Estimated by a model fitted to DFT

## hexagonal SrPd<sub>5</sub>(0001) deposited on D022 NbGa<sub>3</sub>(001)
ML-r2SCAN+rVV10 results
ideal work of separation: 4 J/m^2

## P63/mmc Ti3Al(0001) on P-62m TaN(10-10)
ML-r2SCAN+rVV10 results
ideal work of separation: 5.8 J/m^2

## rutile RuO<sub>2</sub>(110) deposited on cubic MgTe<sub>2</sub>(100)
ML-r2SCAN+rVV10 results
remark: this method failed a lab check: work of separation
ideal work of separation: 1.3 J/m^2

## hcp Os(0001) deposited on cubic LuMg(100)
ML-r2SCAN+rVV10 results
ideal work of separation: 4 J/m^2

## F-43m SiGe(110) on Cmcm Gd3NbO7(100)
ML-r2SCAN+rVV10 results
ideal work of separation: 1.4 J/m^2

## cubic YSe(100) deposited on α-NdB<sub>3</sub>O<sub>6</sub>(10-1)
ML-r2SCAN+rVV10 results
remark: this method failed a lab check: work of separation
ideal work of separation: 0.8 J/m^2

## Pd(111) on TiB(101) (FeB structure)
ML-r2SCAN+rVV10 results
remark: this method has passed no lab check, and failed one on pairs that react
ideal work of separation: 4.1 J/m^2

## tetragonal Mn<sub>2</sub>Au(103) deposited on rhombohedral RbDyO<sub>2</sub>(10-11)
ML-r2SCAN+rVV10 results
remark: this method failed a lab check: work of separation
ideal work of separation: 1.1 J/m^2